Estimates, from a fitted model

# ML-estimated linear thermal expansion coefficient [10⁻⁶/K]; ML-estimated total thermal conductivity [W/(m K)]
W₀.₉₇Zr₀.₀₃C: 4.3 82
Zr₂IC: 11 23.2
Ga₂Ba₈O₁₃ [C2/c]: 15 1.31
CeC: 9 10.6
V₄Sm₂SeO₁₂: 9 1.78
Al2GeO5: 7.3 8.5
MoPb2S5: 22 0.96
Ba2NiAs2: 17 4.07
CrNiPtFe: 12 24.7
TiMn₂Se₆: 15 2.47
Mg₀.₉₈Eu₀.₀₂SnO₃: 7.8 9.9
As2Se2O9: 13 4.21
EuIn₃B₄O₁₂: 6.2 5.8
In₃Na₃Ge₂Se₈: 16 0.74
GaYSi: 13 21.9
Cu2Ag4Hg: 19 131
GeCl₂: 28 1.57
HfTi4O5 [Fm-3m]: 10 4.69
KErW₂O₈: 10 2.92
Cd₂Ge: 18 12.1
NaLi2InSb2: 23 1.67
Al₆P: 14 34.2
Na₀.₈₅Pb₀.₁₅: 45 15.5
ZrMgO3: 8 7.3
AlBr [R-3m]: 26 2.46
Sr₀.₉Cd₀.₁O: 14 2.77
C₂FeH₆ [Fm3̄m]: 24 4.28
SnS₃: 14 2.78
TeRu: 11 17.1
SrGa2P2O7: 9 2.22
FeAl₂S₄: 10 2.80
Mg3As2O8: 9 4.83